Estimates from a network trained on simulations for known or invented materials (not calculations)

[ML-r2SCAN meta-GGA] MgSi3B6 (R3m, rhombohedral): bulk modulus B = 149 GPa
[ML-r2SCAN+rVV10] Sc3N2 (Pnma, orthorhombic): bulk modulus B = 152 GPa
[ML-r2SCAN meta-GGA] PtPdAg12Li2 (I-43m, cubic): bulk modulus B = 99 GPa
[ML-r2SCAN meta-GGA] ZnTh3 (Cmcm, orthorhombic): bulk modulus B = 57 GPa
[ML-r2SCAN meta-GGA] Pt3Pd (I4/mmm, tetragonal): bulk modulus B = 248 GPa
[ML-r2SCAN+rVV10] Y2La4Te5S4 (P21, monoclinic): bulk modulus B = 58 GPa
[ML-r2SCAN meta-GGA] W3MoHg2Ta7C10 (P63mc, hexagonal): bulk modulus B = 280 GPa
[ML-r2SCAN+U] Dy5O8 (C2/m, monoclinic): bulk modulus B = 147 GPa
[ML-r2SCAN meta-GGA] K3BiF8 (C2/c): bulk modulus B = 29.4 GPa
[ML-r2SCAN meta-GGA] In2HgSiAs4 (I-4, tetragonal): bulk modulus B = 62 GPa
[ML-r2SCAN meta-GGA] ZnSiW (P1): bulk modulus B = 187 GPa
[ML-r2SCAN meta-GGA] LiSnTiVO6 (Cm): bulk modulus B = 149 GPa
[ML-r2SCAN+rVV10] Sc2Hg3Se6 (C2, monoclinic): bulk modulus B = 38.2 GPa
[ML-r2SCAN meta-GGA] MgMoAs8Pd6O6 (P-6m2, hexagonal): bulk modulus B = 115 GPa
[ML-r2SCAN meta-GGA] Fe2GaTa2 (P-6m2, hexagonal): bulk modulus B = 180 GPa
[ML-r2SCAN meta-GGA] Tc2TiSi (Fm-3m, cubic): bulk modulus B = 250 GPa
[ML-r2SCAN+U] Zn2Ni4PbF14 (P3): bulk modulus B = 91 GPa
[ML-r2SCAN+rVV10] Ru8Zn3Te19 (Pmn21, orthorhombic): bulk modulus B = 100 GPa
[ML-r2SCAN meta-GGA] Li3InP2 (I-42d): bulk modulus B = 48.0 GPa
[ML-r2SCAN+D4] Ga2AgS4 (P-42m, tetragonal): bulk modulus B = 46.4 GPa
[ML-r2SCAN+rVV10] SnP2 (Pnma, orthorhombic): bulk modulus B = 32.0 GPa
[ML-r2SCAN meta-GGA] BaMg2TiIrO7 (Cmcm): bulk modulus B = 138 GPa
[ML-r2SCAN meta-GGA] Ge2BPPdPt (P-6m2, hexagonal): bulk modulus B = 143 GPa
[ML-r2SCAN+rVV10] Nb3YSrSi5 (Pmmn, orthorhombic): bulk modulus B = 114 GPa